Surrogate-model predictions

Task: estimate the ML-r2SCAN+rVV10 result for Tb (10-11)/FeNi (100).
Answer: work of separation 3.92 J/m²

Q: What does ML-r2SCAN+rVV10 give for trigonal GeO2 (01-11)/CaWO4 (112)?
A: The work of separation is 1.16 J/m².

Task: estimate the ML-r2SCAN+rVV10 result for Cr (110)/Ta2O5 (110) (remark: this method failed a lab check: a work of adhesion's change between two substrates).
Answer: work of separation 1.61 J/m²

Task: estimate the ML-r2SCAN+rVV10 result for P213 RuGe(110) on P3221 SiO2(01-11).
Answer: work of separation 1.23 J/m²

Task: estimate the ML-r2SCAN+rVV10 result for LaPt2 (100)/Ta2Ni (211).
Answer: work of separation 3.71 J/m²

Task: estimate the ML-r2SCAN+rVV10 result for MgTa2O6 (100)/Ca2Ge (100).
Answer: work of separation 1.14 J/m²

Task: estimate the ML-r2SCAN+rVV10 result for Co2AlSi2 (01-11)/Mg2Si (111) (remark: this method failed a lab check: work of separation).
Answer: work of separation 1.33 J/m²

Q: What does ML-r2SCAN+rVV10 give for hexagonal Co (0001)/PbTi3O7 (100) (remark: this method failed a lab check: work of separation)?
A: The work of separation is 0.86 J/m².

Q: What does ML-r2SCAN+rVV10 give for WSi2 (101)/LiNbO3 (11-20) (remark: this method failed a lab check: work of separation)?
A: The work of separation is 1.24 J/m².

Task: estimate the ML-r2SCAN+rVV10 result for NbSb2 (20-1)/Nb3Al2C (100).
Answer: work of separation 2.19 J/m²

Task: estimate the ML-r2SCAN+rVV10 result for 6H SiC(10-10) on Fm-3m LiI(100).
Answer: work of separation 0.71 J/m²

Task: estimate the ML-r2SCAN+rVV10 result for YbSi2 (10-11)/BiGaO3 (001) (remark: this method failed a lab check: work of separation).
Answer: work of separation 1.14 J/m²

Task: estimate the ML-r2SCAN+rVV10 result for Ti5Si4 (100)/PdGa (111).
Answer: work of separation 3.82 J/m²

Q: What does ML-r2SCAN+rVV10 give for Pt (111)/Ta3B2 (110)?
A: The work of separation is 6.23 J/m².

Task: estimate the ML-r2SCAN+rVV10 result for K2SiF6 (111)/Ba3As2O8 (0001).
Answer: work of separation 0.65 J/m²

Q: What does ML-r2SCAN+rVV10 give for P4/nmm LaSF(001) on Fddd RuGa2(001)?
A: The work of separation is 1.19 J/m².

Task: estimate the ML-r2SCAN+rVV10 result for MoB (001)/InSb (100) (remark: this method failed a lab check: work of separation).
Answer: work of separation 1.66 J/m²

Task: estimate the ML-r2SCAN+rVV10 result for NdCd (111)/InSe (0001) (P-6m2) (remark: this method failed a lab check: work of separation).
Answer: work of separation 1.74 J/m²

Task: estimate the ML-r2SCAN+rVV10 result for AuZn (111)/ZrSe2 (0001) (remark: this method failed a lab check: work of separation).
Answer: work of separation 0.72 J/m²

Q: What does ML-r2SCAN+rVV10 give for Ba (110)/Ti-terminated Ti2AlN (0001) (remark: this method has passed no lab check, and failed one on pairs that react)?
A: The work of separation is 2.02 J/m².

Q: What does ML-r2SCAN+rVV10 give for Ag2GeO3 (010)/PbO (100)?
A: The work of separation is 0.62 J/m².

Q: What does ML-r2SCAN+rVV10 give for Fddd TiGe2(111) on I4/mcm CuAl2(101)?
A: The work of separation is 2.3 J/m².

Q: What does ML-r2SCAN+rVV10 give for NbTe4 (111)/HfMo2 (111)?
A: The work of separation is 3.19 J/m².

Task: estimate the ML-r2SCAN+rVV10 result for I41/amd Sn(100) on P63/mmc Cr2AlC(10-10).
Answer: work of separation 1.28 J/m²